Estimates, from a fitted model

For each compound: ML-estimated bulk modulus [GPa]; ML-estimated total thermal conductivity [W/(m K)]
LaAl3Pt, 98 25.8
CsIr3, 95 12.1
Tb12YFe6Sb16, 75 2.39
Sm0.1Tm0.9, 45.0 8.6
Mo0.92W0.08N, 359 23.4
P-62m Zn3CuGe2Ru3, 166 20.5
DyGeC3, 99 19.6
Cr6InCu3AsO16, 185 4.23
P2Co2S2O11, 58 2.87
YGePd, 112 13.3
La2(SeO4)3, 60 2.12
Rb2Si4O9, 85 2.72
Mg3Co2O6, 187 7.2
Ga3Ni, 102 31.7
Ti3Si0.8Ge0.2C2, 180 35.4
Mn3Cd2Se8, 56 1.50
R-3c NiS3C, 43.3 4.30
I4/mmm NaKO, 40.0 2.68
Ti0.8Gd0.2B1.97, 220 49.8
Ca5Sb4, 43.5 1.20
Ca5Zr3Mo3Ir2Pd3, 101 12.4
Cr2GaO, 137 5.7
Co5Si3, 208 12.8
K2FeCl4, 21.6 1.18